hafnium zirconate [P2/c, No. 13], substitutional fluorine on the oxygen site | an ML model of the study of a defect (r2SCAN, against HSE06's band edges) (remark: further charges may be stable) | defect's formation energy in mid-gap, under the growth that favours it: -1.45 eV
GdScUO6 [Pmmn] | ML-HSE06 | estimated band gap: 3.43 eV